Estimates, from a fitted model

For each compound: ML-estimated formation enthalpy [eV/atom]; ML-estimated shear modulus [gigapascals]
Ni0.0955Cu0.2865Fe2.608O4 | -1.62 63
BiLuO3 (Pnma, orthorhombic) | -2.52 51
CeH14Br3O7 | -1.25 10.0
Li4Zr3Rh | -0.21 19.4
Ir3Se8 | -0.40 59
YCa | -0.03 14.5
strontium pyroarsenate (Sr2As2O7) (Imma, orthorhombic) | -2.39 37.8
Ba2SrO2Cl2 | -3.06 23.4
ZrH8S8 | -0.44 6.8
Al2P | -0.37 42.7
aluminum difluoride (AlF2) (P21/c, monoclinic) | -3.19 20.4
AgPrTe4 | -0.79 21.0
Hg2TeO4 | -0.81 12.8
Mn2Ge (Fm-3m, cubic) | -0.16 51
NaHCl2 | -1.42 7.6
Na2As | -0.54 14.9